# Output of a DFT surrogate for real and hypothetical materials

With ML-HSE06 with spin–orbit coupling, we obtain for the junction between In0.5625Al0.4375As0.75Sb0.25 and InAs1−xPx (x = 0.375), pseudomorphic on InP(110) an estimated energy gap of In0.5625Al0.4375As0.75Sb0.25 of 0.99 eV.
Calculations on the junction between AlAs1−xPx (x = 0.375) and In0.125Al0.375Ga0.5As, pseudomorphic on GaAs(001) with ML-HSE06 with spin–orbit coupling yield an estimated energy gap of AlAs0.625P0.375 of 1.93 eV.